Output of a DFT surrogate for possibly hypothetical materials (not calculations):

Calculations on an indium-for-tin substitution (In_Sn) in Cu6Zn3Sn3Se4S8 (Cm, #8) (in the growth that favours it most) with ML-r2SCAN with HSE06 band edges (remark: further charges may be stable) yield a charge-state -1 formation energy (EF at the VB maximum) of 0.8 eV.
Calculations on a promethium-for-neodymium substitution (Pm_Nd) in cubic neodymium sesquioxide (in the growth that favours it most) with ML-r2SCAN with HSE06 band edges (remark: further charges may be stable) yield a charge-state -1 formation energy (EF at the VB maximum) of 5.0 eV.
Calculations on a native phosphorus interstitial (P_i) in Cu2P7 (C2/m, #12) (in the growth that favours it most) with ML-r2SCAN+rVV10 with HSE06 band edges (remark: further charges may be stable) yield a charge-state -1 formation energy (EF at the VB maximum) of 3.6 eV.
With ML-r2SCAN+rVV10 with HSE06 band edges, we obtain for a copper-for-zinc substitution (Cu_Zn) in HgZn3Te4 (Pmn21, #31) (in the growth that favours it most) (remark: further charges may be stable) a charge-state -1 formation energy (EF at the VB maximum) of 0.8 eV.